The following values are all machine-learning estimates of the named functional's results, rather than calculations or measurements. Some random noise has been added.

The entry for Nb(110) in contact with SrO-ended SrTiO3(001) across an interface containing 1.1e15 atoms/cm² of H (remark: not checked against measurements) records the ML-estimated DFT-r2SCAN relaxed adhesion energy (work per area to split the interface, minimized over which surface keeps the impurity) as 0.3 J m⁻².
ML-estimated DFT-r2SCAN predicts the interfacial work of separation (both surfaces relaxed, impurity retained by the one that binds it more strongly) for the Rh(001)/polar orthorhombic hafnia-type ZrO2(100) boundary decorated with H at 7.8 atoms per nm² (remark: not checked against measurements) to be about 1.0 J m⁻².
ML-estimated r2SCAN+rVV10 | the Re(0001)/rutile-type TiO2(101) interface with 1.3e15 atoms/cm² of H (remark: this method failed a lab check: a work of adhesion's change between two substrates) | relaxed separation energy per unit area | about 0.6 J m⁻²
For an overlayer of Ir(111) on tetragonal zirconia-type ZrO2(101) with 11.0 atoms/nm² of Si at the buried interface (remark: this method failed a lab check: a work of adhesion's change between two substrates), we find the ML-estimated r2SCAN+rVV10 work of separation to be about 1.65 J m⁻².
What does ML-estimated DFT-r2SCAN give for the interfacial work of separation of NiSi(111) coated with Pb(001), with 14.1 B atoms per square nanometre at the boundary (remark: not checked against measurements)? 0.5 J m⁻².
Estimated relaxed work of adhesion for In(101) deposited over B at an areal density of 2.8 nm^-2 on RuSi(110) (remark: not checked against measurements) (ML-estimated DFT-r2SCAN): about 1.54 J m⁻².
When the Pb(001)/Ta-ended TaB2(0001) interface with an amount of N equivalent to 1.50 ML (remark: not checked against measurements) is treated with ML-estimated DFT-r2SCAN, the work of separation is 0.59 J m⁻².
Property: work of separation after relaxation; system: the W(110)/β-gallia-type Ga2O3(100) boundary decorated with H at 8.5 atoms per nm² (remark: this method failed a lab check: a work of adhesion's change between two substrates); ML-estimated r2SCAN+rVV10 value: about 0.5 J m⁻².
For the Au(001)/VB(111) junction incorporating 1.9e14 S atoms per square centimetre (remark: this method has passed no lab check, and failed one on pairs that react), the ML-estimated r2SCAN+rVV10 relaxed separation energy per unit area is 2.0 J m⁻².
System: Sn(100) bonded to AlF3(01-12) with P impurities at 1.4e15 cm⁻² in between (remark: this method failed a lab check: a work of adhesion's change between two substrates); functional: ML-estimated r2SCAN+rVV10; relaxed separation energy per unit area: 0.3 J m⁻².
In ML-estimated DFT-r2SCAN, the work of separation associated with the Sn(100)-on-NbO(110) interface carrying 8.0e14 atoms/cm² of B (remark: not checked against measurements) is 1.2 J m⁻².
The film-substrate work of separation (including relaxation, with the impurity remaining on the surface where it is more stable) that ML-estimated DFT-r2SCAN assigns to an interface holding P at a coverage of 1.14 ML between Ca(001) and B-ended ZrB2(0001) (remark: not checked against measurements) is about 0.81 J m⁻².
In ML-estimated DFT-r2SCAN, the separation energy per unit area (after relaxation, impurity kept on the side that minimizes the energy) associated with zinc blende-type SiC(110) coated with Cd(0001), with 13.1 atoms/nm² of H at the boundary (remark: not checked against measurements) is 0.1 J m⁻².
We report the ML-estimated DFT-r2SCAN relaxed work of separation (impurity left on the energetically preferred surface) for Ta(110) on ZrO2-ended BaZrO3(001) with a sheet density of 2.8e14 S atoms per cm² trapped beneath the film (remark: not checked against measurements) as about 0.6 J m⁻².
Note on Ru(0001)/SrO(110) with O at 0.56 monolayer coverage between film and substrate (remark: not checked against measurements): work of separation (relaxed separated slabs minus the joined interface, per unit area, with the impurity on its preferred side) with ML-estimated DFT-r2SCAN is about 0.87 J m⁻².
The value we adopt for the ML-estimated r2SCAN+rVV10 interfacial work of separation of a layer of Ir(001) on a substrate of ZrSiO4(100) with 6.7e14 atoms/cm² of Mn sandwiched between them (remark: this method failed a lab check: a work of adhesion's change between two substrates) is 2.11 J m⁻².
